Learned estimates of DFT results for materials that may not exist.

We ran ML-DFT (r2SCAN) on Mg5HfO4(BO3)2 in C2/m and found that its hole effective mass is 4 m0.

We ran ML-DFT (r2SCAN) on the (11-23) surface of Y3N2 in R-3c and found that its r²SCAN ΔE_ads(N) is -2.8 eV.

We ran ML-DFT (r2SCAN) on Nd6AsSi2 in C2/m and found that its incompressibility is 51 GPa.

We ran ML-r2SCAN+rVV10 on MgZn17P4Se4S8 in Pna21 and found that its heat of formation is -0.8 eV/atom.

When CuNiRhO4 in Imma is calculated with ML-hybrid DFT (HSE06), the predicted energy gap is 0.0 eV.

We ran an ML model of the study of adsorption in HSE06+D4 (starting from r2SCAN's structures) on the (201) surface of Ti2ReB2 in P4/mbm and found that its F adsorption energy (HSE06+D4) is -2.3 eV.

When W on Sb's site in BaNbSbO6 in P-31c (in the growth that favours it most) is calculated with ML-r2SCAN with HSE06 band edges (remark: further charges may be stable), the midgap formation energy is -0.3 eV.

We ran ML-r2SCAN+rVV10 on Ge0.48Se0.46Te0.06 glass (remark: a learned potential made the glass) and found that its formation energy is -0.1 eV/atom.

When Sc3VO7 in P-1 is calculated with ML-hybrid DFT (HSE06) (remark: without LO-TO splitting), the top zone-centre optical mode is 882 cm^-1.

When CaF2(111) with a Ba3As2O8(01-12) overlayer is calculated with ML-r2SCAN+rVV10 with HSE06 band edges, the valence-band edge of Ba3As2O8 above that of CaF2 is 2.3 eV.

When Mo3Lu on amorphous HfO2 is calculated with ML-DFT (r2SCAN) (remark: a learned potential made the glass), the W_sep (unrelaxed) is 3.3 J/m2.

When Fe5Bi in Cmmm is calculated with ML-DFT (r2SCAN), the rigidity modulus is 41 GPa.